Source of all values: a machine-learned model estimating the named method's output, not calculations or measurements. Some random noise has been added.

Within ML-hybrid DFT (HSE06), the binding energy for neutral defects (energy released on pairing) for oxygen substituting for germanium next to arsenic substituting for germanium in zinc blende Si0.5Ge0.5 (F-43m, ordered alloy structure) comes to 0.3 eV.
With the ML-DFT (r2SCAN) functional, the interface segregation energy (referenced to the dopant inside the semiconductor, negative if the best interface site attracts it) for an extra platinum atom between lattice sites at the buried interface of ZrSi2-covered Ge (100) (remark: an idealized interface) works out to -1.7 eV.
The predicted binding energy (positive if they attract) (between neutral defects) for a Fe interstitial adjacent to a Na interstitial in rutile germanium(IV) oxide, using ML-hybrid DFT (HSE06), is about 0.8 eV.
The value we adopt for the ML-hybrid DFT (HSE06) pair binding energy for neutral defects (isolated defects minus complex) of the fluorine–iron complex (F_O–Fe_i) in monoclinic ZrO2 is about -0.04 eV.
What does ML-hybrid DFT (HSE06) give for the binding energy (positive if they attract) (between neutral defects) of the Re_Zn–Ag_i center in wurtzite ZnO (#186)? about 0.9 eV.
The ML-hybrid DFT (HSE06) functional places the pairing energy for neutral defects (> 0 is attractive) for the Ta_Ga–V_O complex in monoclinic indium gallium zinc oxide (InGaZnO4) (P2/m, #10, long-range-ordered alloy) at 0.0 eV.
What does ML-hybrid DFT (HSE06) give for the binding energy of the added interstitial of the dopant-decorated vacancy BV in diamond cubic Si (Fd-3m) with hydrogen at an interstitial site attached (remark: all defects neutral)? about 2.8 eV.
